These calculated values have been blurred a little, so none is exact

According to approximate DFT-HSE06, a H(i)-W(Hf) pair in monoclinic hafnium(IV) oxide has an association energy for W(Hf)⁰ + H(i)⁺ → (W(Hf)–H(i))⁺ (isolated defects minus complex) of 0.06 eV.